ML-r²SCAN+rVV10 predicts that orthorhombic HClO3 in P212121, no. 19 (at a temperature of 300 K) has a k_L (no isotope scattering) of 1.66 W/mK.

ML-r²SCANh predicts that monoclinic SrZnB2O5 in C2/c, no. 15 (remark: without LO-TO splitting) has a maximum zone-center phonon frequency (no LO-TO splitting) of 1436 cm⁻¹.

ML-r²SCAN+rVV10 predicts that tetragonal TaO2(100)/orthorhombic TiSi(110) (remark: this method failed a lab check) has a W_sep of 1.72 J m-2.

ML-r²SCAN+rVV10 with HSE06 band edges gives CuZn(110) on a La2SiO5(100) (X1 oxyorthosilicate type) substrate an electron injection barrier of 2.75 eV.

ML-r2SCAN meta-GGA predicts that monoclinic Gd9Pd11Pt2Au in Cm, no. 8 has a shear modulus of elasticity of 31.3 GPa.

ML-r2SCAN meta-GGA predicts that GaZr3Rh4 in R-3m has a shear modulus of elasticity of 25.7 GPa.

ML-r²SCAN+rVV10 with HSE06 band edges gives Os(0001) on PbF2(111) (fluorite structure) an electron injection barrier of 2.59 eV.

ML-r²SCAN+rVV10 with HSE06 band edges predicts that Zr(0001) on an YAlO3(100) (orthorhombic perovskite type) substrate has an electron injection barrier of 2.47 eV.

ML-r2SCAN meta-GGA gives monoclinic YTa3B8Ru8 in Pm, no. 6 (remark: without LO-TO splitting) a maximum zone-center phonon frequency (no LO-TO splitting) of 738 cm⁻¹.

ML-HSE06 hybrid DFT gives trigonal Sr2MnSn3O9 in P31m, no. 157 a predicted VBM–CBM gap of 1.76 eV.

an ML model of the study of adsorption in HSE06+D4 (starting from r²SCAN's structures) predicts that the (001) surface of Ba6ZnBi2CN6 in P-1 has an E_ads(Cl) from HSE06+D4 of -2.09 eV.

ML-r2SCAN meta-GGA gives orthorhombic SrZn2O3 in P212121, no. 19 a hole effective mass m_p* of 2.59 m0.

ML-r²SCAN+rVV10 predicts that tetragonal SrIrBe in P4/nmm, no. 129 has a formation energy per atom of -0.34 eV/atom.

an ML model of a dielectric-dependent hybrid with spin–orbit coupling gives Sr0.5Ca0.5Hf0.5Sn0.5O3/Ba0.5Ca0.5TiO3 on Ba0.5Pb0.5Ti0.25Ge0.75O3(001) (remark: this method failed a lab check) an E_c(second layer) - E_c(first layer) of -2.65 eV.

ML-r2SCAN meta-GGA predicts that a single Co ↔ Ge site swap in tetragonal LaCoGe3 in I4mm, no. 107 (charge: 0) has a formation energy of a pair of neighbouring anti-site defects of 1.63 eV.

ML-r2SCAN meta-GGA predicts that amorphous B87Si13 oxynitride with 12% N (remark: a learned potential made the glass) has a static k value of 3.76.